Learned estimates of DFT results for known or invented materials.

ML-r²SCAN gives WCrIr2 (Pmm2) a mass density of 18 g/cm3.

ML-HSE gives NaLiCuPtO4 (P21) a mass density of 7.0 g/cm3.